These calculated values have been blurred a little, so none is exact

We ran approximate HSE06 on the scandium–silicon complex (Sc$_{\mathrm{Hf}}$–Si$_{\mathrm{Hf}}$) in polar orthorhombic hafnium oxide in Pca2$_1$, orthorhombic (remark: the host may rearrange around Sc_Hf–Si_Hf(+1)) and found that its charge-state transition level (+/0) referenced to the VBM is 1 eV.
When Al on Ga's site next to interstitial O in β-Ga2O3 in C2/m is calculated with approximate HSE06, the charge-state transition level (0/2-) referenced to the VBM is 3.88 eV.
When the silver–nitrogen complex (Ag$_{\mathrm{Zn}}$–N$_{\mathrm{O}}$) in wurtzite zinc oxide is calculated with approximate HSE06, the charge-state transition level (2+/0) referenced to the VBM is 0.45 eV.
When Mg on Hf's site next to Ti on Hf's site in HfZrO4 in Pc (an ordered alloy) is calculated with approximate HSE06, the charge-state transition level (0/2-) referenced to the VBM is 0.82 eV.
When the cadmium–vacancy complex (Cd$_{\mathrm{Ga}}$–V$_{\mathrm{N}}$) in alpha-gallium nitride is calculated with approximate HSE06, the charge-state transition level (2+/0) referenced to the VBM is 0.54 eV.
We ran approximate HSE06 on the silicon–tantalum complex (Si$_{\mathrm{Zr}}$–Ta$_{\mathrm{Zr}}$) in monoclinic zirconia and found that its charge-state transition level (2+/+) referenced to the VBM is 1 eV.
We ran approximate HSE06 on O on C's site in 4H-SiC in P63mc and found that its charge-state transition level (+/0) referenced to the VBM is 2.65 eV.
We ran approximate HSE06 on oxygen-site nitrogen in α-quartz silica in P3$_2$21, trigonal and found that its charge-state transition level (0/-) referenced to the VBM is 3.7 eV.
When the calcium–chlorine complex (Ca$_{\mathrm{Al}}$–Cl$_{\mathrm{O}}$) in α-alumina is calculated with approximate HSE06, the charge-state transition level (2+/+) referenced to the VBM is -0.04 eV.
We ran approximate HSE06 on the carbon–magnesium complex (C$_{\mathrm{Si}}$–Mg$_{\mathrm{Si}}$) in β-silicon nitride in P6$_3$/m, hexagonal (remark: the host may rearrange around C_Si–Mg_Si(+1)) and found that its charge-state transition level (+/0) referenced to the VBM is 0.75 eV.
We ran approximate HSE06 on the germanium–vacancy complex (Ge$_{\mathrm{Al}}$–V$_{\mathrm{N}}$) in 2H-aluminum nitride and found that its charge-state transition level (3+/2+) referenced to the VBM is -0.32 eV.
We ran approximate HSE06 on the germanium–carbon complex (Ge$_{\mathrm{C}}$–C$_{\mathrm{i}}$) in diamond (carbon) and found that its charge-state transition level (+/0) referenced to the VBM is 1.25 eV.